Estimates from a network trained on simulations for possibly hypothetical materials:

| Compound | Space group | Functional | Interband ε2 (5 eV) |
|---|---|---|---|
| Zr6Sc14Ti12As3W3 | P-3m1 | ML-DFT (r2SCAN) | 7.69 |
| Rh3Ir4Cu4Zn4Mg | #47 | ML-DFT (r2SCAN) | 6.16 |
| InCs2Ge | #11 | ML-DFT (r2SCAN) | 3.33 |
| CrHfB | #189 | ML-DFT (r2SCAN) | 10.3 |